Estimates for ideal, clean interfaces

With surrogate r2SCAN+rVV10, we obtain for Pm-3m YB6(111) on Fd-3m Mg2GeO4(111) (remark: this method failed a lab check: work of separation) a work of separation of 2.2 J/m².
Calculations on platinum(111) (Fm-3m) grown on Nb3S4(10-10) (P63/m) with surrogate r2SCAN+rVV10 yield a work of separation of 2.3 J/m².
With surrogate r2SCAN+rVV10, we obtain for TiGa3(001) (I4/mmm) grown on Cu3Sn(001) (Pmmn) a work of separation of 2.3 J/m².
With surrogate r2SCAN+rVV10, we obtain for Ba(110) on Ta2O5(111) (B-type pentoxide structure) (remark: this method failed a lab check: a work of adhesion's change between two substrates) a work of separation of 1.6 J/m².